Surrogate-model predictions

cubic Y2O3 (Ia-3), Hf on Y's site next to Zn on Y's site by surrogate HSE06 -> binding energy (positive if they attract) (Hf_Y(-1) + Zn_Y(-1) → Hf_Y–Zn_Y(-2)) 0.8 eV
diamond-cubic Ge (Fd-3m), Bi on Ge's site next to Cl on Ge's site by estimated HSE06 -> binding energy (positive if they attract) (Bi_Ge(+1) + Cl_Ge(+1) → Bi_Ge–Cl_Ge(+2)) 0.91 eV
monoclinic HfO2 (P21/c), C on O's site next to interstitial Cr by ML-HSE06 (remark: shallow levels aren't counted) -> transition level above valence band (+1/0) 2.95 eV
bixbyite In2O3, F-P pair (F_i–P_O) by estimated HSE06 -> binding energy (positive if they attract) (Fermi level at mid-gap) 1.84 eV
rock salt TiC (Fm-3m), vacancy-assisted diffusion of substitutional La on C sites by estimated r²SCAN -> migration barrier 4.99 eV
InP, Te-Sn pair (Te_P–Sn_In) by ML-predicted HSE06 -> binding energy (positive if they attract) (Sn_In(+1) + Te_P(+1) → Sn_In–Te_P(+2)) -0.48 eV
ZnO, F-S pair (F_i–S_O) by estimated HSE06 -> binding energy (positive if they attract) (S_O(+2) + F_i(+1) → S_O–F_i(+3)) 2.16 eV
ZrHfO4 (Pc), Si-C pair (Si_Zr–C_Zr), ordered alloy by surrogate HSE06 -> binding energy (positive if they attract) (Fermi level at the conduction band's bottom) 0.16 eV
AlN, Re-C pair (Re_Al–C_N) by ML-predicted HSE06 -> binding energy (positive if they attract) (between neutral defects) 3.04 eV
GaN, vanadium at an interstitial site adjacent to interstitial Ga by ML-predicted HSE06 -> binding energy (positive if they attract) (Fermi level at mid-gap) -0.49 eV
beta-Si3N4 (P63/m), Fe-I pair (Fe_i–I_N) by ML-estimated HSE06 -> binding energy (positive if they attract) (between neutral defects) 0.93 eV
cubic Sc2O3 (Ia-3), vacancy-Y pair (V_Sc–Y_Sc) by ML-HSE06 -> binding energy (positive if they attract) (Fermi level at mid-gap) 0.19 eV
BN (F-43m), Cd-Be pair (Cd_B–Be_B) by surrogate HSE06 -> binding energy (positive if they attract) (Be_B(-1) + Cd_B(+1) → Be_B–Cd_B(0)) 1.03 eV
2H-WSe2, Li-In pair (Li_i–In_W) by estimated HSE06 -> binding energy (positive if they attract) (In_W(-2) + Li_i(+1) → In_W–Li_i(-1)) 0.8 eV
GaAs, Fe-Se pair (Fe_i–Se_As) by ML-estimated HSE06 -> binding energy (positive if they attract) (Se_As(+1) + Fe_i(0) → Se_As–Fe_i(+1)) 0.05 eV
4H-SiC, Zn-Re pair (Zn_C–Re_Si) by ML-predicted HSE06 (remark: shallow levels aren't counted) -> transition level above valence band (0/-1) 1.96 eV
MgO (Fm-3m), vacancy of Mg next to a vacancy of O by ML-estimated HSE06 (remark: shallow levels aren't counted) -> transition level below conduction band (+2/+1) 6.46 eV
2H-WS2 (P63/mmc), Ge on W's site next to Zr on W's site by estimated HSE06 -> binding energy (positive if they attract) (Ge_W(-1) + Zr_W(-2) → Ge_W–Zr_W(-3)) -0.79 eV
orthorhombic NiSi (Pnma), vacancy-assisted diffusion of substitutional La on Ni sites by surrogate r²SCAN -> migration barrier 2.68 eV
C54 TiSi2 (Fddd), vacancy-assisted diffusion of substitutional Sr on Si sites by ML-predicted r²SCAN -> migration barrier 1.87 eV
SnO2 (P42/mnm), Ge migration by the interstitial mechanism, rutile, charge 0 by estimated HSE06 -> migration barrier 0.57 eV
m-ZrO2, Cr-Nb pair (Cr_i–Nb_Zr) by surrogate HSE06 -> binding energy (positive if they attract) (Nb_Zr(0) + Cr_i(0) → Nb_Zr–Cr_i(0)) 0.51 eV
CuAu-I ordered InGaAs2 (P-4m2), Re on Ga's site next to Sc on In's site, an ordered alloy by estimated HSE06 -> binding energy (positive if they attract) (Re_Ga(+2) + Sc_In(0) → Re_Ga–Sc_In(+2)) -0.01 eV
rutile TiO2 (P42/mnm), P-La pair (P_O–La_Ti) by surrogate HSE06 (remark: shallow levels aren't counted) -> transition level below conduction band (+6/+4) 1.97 eV
Si, S-Ag pair (S_Si–Ag_Si) by ML-predicted HSE06 -> binding energy (positive if they attract) (Fermi level at the valence band's top) 1.26 eV
molybdenite (MoS2) (P63/mmc), Cl-Br pair (Cl_S–Br_S) by ML-predicted HSE06 (remark: shallow levels aren't counted) -> transition level above valence band (+1/0) 1.38 eV
sapphire (Al2O3), Co-F pair (Co_i–F_O) by ML-predicted HSE06 (remark: shallow levels aren't counted) -> transition level above valence band (+1/0) 6.25 eV
zinc-blende ZnSe (F-43m), Zr on Zn's site next to interstitial Fe by ML-estimated HSE06 -> binding energy (positive if they attract) (between neutral defects) 0.44 eV
Si2N2O (Cmc21), Ta on Si's site next to a vacancy of Si by ML-estimated HSE06 -> binding energy (positive if they attract) (Ta_Si(+1) + v_Si(0) → Ta_Si–v_Si(+1)) 1.57 eV
CdTe, Ti-Si pair (Ti_Cd–Si_Cd) by estimated HSE06 -> binding energy (positive if they attract) (Si_Cd(+2) + Ti_Cd(+2) → Si_Cd–Ti_Cd(+4)) -0.92 eV
quartz (SiO2) (P3221), H-Al pair (H_i–Al_Si) by ML-estimated HSE06 (remark: shallow levels aren't counted) -> transition level below conduction band (0/-2) 1.37 eV
hexagonal La2O3 (P-3m1), Na-Cd pair (Na_La–Cd_La) by ML-HSE06 -> binding energy (positive if they attract) (between neutral defects) 0.75 eV